Estimates, from a fitted model

For each compound: ML-estimated heat of formation [eV atom⁻¹]; ML-estimated mean atomic volume [Å³/atom]
Pd2Np, -0.65 18.50
UClO2 (space group Cmcm, orthorhombic), -3.07 19.04
CeTh2O6, -4.05 14.19
WNb2ThO10, -2.91 13.16
NpV3, -0.05 16.11
PuCo5, -0.10 13.58
Cl6Cs2NaU, -2.30 32.3
UHfSi3Al2Ir, -0.74 16.82
Al2U, -0.31 19.94
PaTh2TbLa2O11, -3.95 14.97
Th4Y4Cl11, -2.13 27.3
UH1.26Ga0.7, -0.41 14.54
Th2KAs3O12, -2.54 15.09
PaS2, -1.95 21.6
Ge1.2S6U1.8, -1.26 22.5
USO5, -2.40 14.90